Wherever a method is named below, the value is a machine-learned estimate of what it would give, not a calculation or measurement. Some random noise has been added.

Based on estimated r2SCAN, the segregation energy (best interface site versus semiconductor bulk, negative values favour pile-up) for the P_Si substitutional defect at the plane of contact between Ti and Si(110) (remark: an idealized interface) is estimated at -1.6 eV.
The estimated r2SCAN functional places the best-site segregation energy (interface minus semiconductor interior) for amorphous Tm0.9Zn0.1O1.45 on Ge(001) with the Ni interstitial at the interface (remark: an idealized interface; a learned potential made the glass) at -2.27 eV.
Density functional theory with estimated HSE06 puts the pair binding energy (neutral charge states, negative if unbound) for a substitutional As atom as a nearest neighbour of one Cl atom in an interstitial position in Ge at 0.8 eV.
For C occupying one Ge site at the Ge(001) face beneath a layer of HfGa2 (relaxed from COD 1522868) (remark: an idealized interface), estimated r2SCAN gives the minimum segregation energy (interface minus semiconductor interior, at the most favourable site) as -1.2 eV.
The short answer is that the estimated r2SCAN segregation energy per atom (most stable interface position minus a position inside the semiconductor) for Bi at a site normally held by Ge placed at the PdSi (MnP type)-on-Ge(111) interface (remark: an idealized interface) is -1.6 eV.
Going by estimated HSE06, the binding energy (cost of moving the two defects far apart, all species neutral) for Cu at an interstitial site next to La on the Si sublattice in Si (Fd-3m) should be 2.2 eV.
Next is one Pt atom in an interstitial position with one Sn atom in place of a host Si atom as its nearest neighbour in silicon, where estimated HSE06 puts the binding energy (separated minus paired, all defects neutral) at -0.2 eV.
